SrHf(AlO$_{3}$)$_{2}$ [R$\bar{3}$, rhombohedral]; ML-HSE06 hybrid DFT; static k value: 11.7
B impurity in Ni at T = 750 K; ML-r2SCAN meta-GGA; free energy of grain boundary segregation: -1.60 eV
KNbO$_{3}$/Ba$_{0.5}$Sr$_{0.5}$TiO$_{3}$ interface on PbSnO$_{3}$(001); an ML model of a dielectric-dependent hybrid + spin-orbit coupling (remark: this method failed a lab check); VBM of KNbO$_{3}$ relative to Ba$_{0.5}$Sr$_{0.5}$TiO$_{3}$: -0.05 eV
beta-Ti, single aluminum impurity atom; ML-r2SCAN meta-GGA; solution energy relative to the elemental solute: -1.02 eV
TlAgMgHgS$_{4}$ [I$\bar{4}$, tetragonal]; ML-HSE06 hybrid DFT; ε$_{∞}$: 6.40
Mn2Ga3B3C2N6 [P-1]; ML-HSE06 hybrid DFT; ε$_{∞}$: 5.62
Hf$_{3}$U$_{6}$Ta$_{3}$N$_{13}$ [P3m1, trigonal]; ML-PBEsol + spin-orbit coupling; electrical resistivity at 300 K: 72 uOhm cm
Bi2PdO5 [Pnma]; ML-r2SCAN meta-GGA; conduction-band effective mass: 0.93 mₑ
CoIn on top of amorphous Al$_{2}$O$_{3}$; ML-r2SCAN meta-GGA (remark: a learned potential made the glass; this method failed a lab check); Φ$_{m}$,eff: 4.07 eV
Ca$_{10}$(PO$_{4}$)$_{6}$Se [P$\bar{3}$, trigonal], calculated at 300 K; ML-r2SCAN meta-GGA; isotopically pure κ$_{ph}$: 1.19 W/mK
NiPd$_{2}$Au [I4/mmm, tetragonal], (114) slab; ML-r2SCAN meta-GGA; work function φ: 4.87 eV
Sr$_{7}$Ti$_{2}$Ga$_{4}$Si$_{2}$Ge$_{5}$ [P4mm, tetragonal]; ML-r2SCAN meta-GGA; plasma frequency ω$_{p}$: 2.27 eV
Sc$_{2}$Si$_{2}$S$_{7}$ [P2$_{1}$/c, monoclinic], (11$\bar{1}$) slab; ML-r2SCAN meta-GGA; surface energy: 0.34 J m-2
CsScMo$_{2}$O$_{8}$ [P$\bar{3}$m1, trigonal], magnesium-on-scandium substitution (MgSc); ML-r²SCAN with HSE06 band edges (remark: further charges may be stable); acceptor level (0/1−) above E$_{v}$: 1.36 eV
CaV2Al2 [I4/mmm]; ML-r2SCAN meta-GGA; modulus of rigidity (G): 39.2 GPa
MgAs$_{2}$O$_{4}$ [P4$_{2}$/mbc, tetragonal]; ML-r2SCAN meta-GGA; static k value: 7.6